Estimated by a model fitted to DFT

With ML-estimated r2SCAN+rVV10, we obtain for Zr3Ge(100) (P42/n) on NaLuS2(10-14) (R-3m) (remark: this method failed a lab check: work of separation) a work of separation of 1.43 J/m².
With ML-estimated r2SCAN+rVV10, we obtain for Nb4AlC3(0001) (P63/mmc) on SnSe2(0001) (P-3m1) (remark: this method failed a lab check: work of separation) a work of separation of 3.49 J/m².
Calculations on V(100) (Im-3m) on ZnSb2O6(100) (P42/mnm) with ML-estimated r2SCAN+rVV10 (remark: this method failed a lab check: work of separation) yield a work of separation of 4.57 J/m².
With ML-estimated r2SCAN+rVV10, we obtain for MgB2(0001) (P6/mmm) on ZrGe(001) (Pnma) a work of separation of 3.39 J/m².